{"compound": "Ag4 Hf1 Na3", "space_group": "I4/mmm, tetragonal", "method": "ML-r2SCAN", "reflectivity at 633 nm [%]": 60}